Estimates for ideal, clean interfaces

When Cu (100) (Fm-3m)/HfH2 (112) (I4/mmm) is calculated with ML-estimated r2SCAN+rVV10, the work of separation is 2.54 J/m².